{"formula": "BiScO4", "sg": "Cmmm, #65", "case": "point defect F(O)", "xc": "ML-HSE06", "remark": "further charges may be stable", "(+/0) CTL above the VBM [eV]": 1.69}
{"formula": "Ba3MgSb2O9", "sg": "P6_3/mmc, #194", "case": "point defect Cr(Mg)", "xc": "ML-DD-RSH-CAM", "remark": "further charges may be stable", "(+/0) CTL above the VBM [eV]": 4.20}
{"formula": "columbite MgNb2O6", "case": "point defect Nb(i)", "xc": "ML-r2SCAN with HSE06 band edges", "remark": "further charges may be stable", "(+/0) CTL above the VBM [eV]": 3.93}
{"formula": "La2Si2O7", "sg": "C2/m", "case": "N on O's site", "xc": "ML-HSE06", "remark": "further charges may be stable", "(+/0) CTL above the VBM [eV]": 1.15}
{"formula": "Cu2ZnSiTe4", "sg": "I-42m, #121", "case": "point defect In(Si)", "xc": "ML-r2SCAN+rVV10 with HSE06 band edges", "remark": "further charges may be stable", "(+/0) CTL above the VBM [eV]": 0.01}
{"formula": "BaSe2", "sg": "C2/c, #15", "case": "point defect Br(Se)", "xc": "ML-HSE06", "remark": "further charges may be stable", "(+/0) CTL above the VBM [eV]": 0.83}
{"formula": "Ga5SbAs4", "sg": "Cmc21", "case": "interstitial Ga", "xc": "ML-r2SCAN with HSE06 band edges", "remark": "further charges may be stable", "(+/0) CTL above the VBM [eV]": 1.08}
{"formula": "TcTe2", "sg": "R3m, #160", "case": "point defect I(Te)", "xc": "ML-r2SCAN+rVV10 with HSE06 band edges", "remark": "further charges may be stable", "(+/0) CTL above the VBM [eV]": 0.85}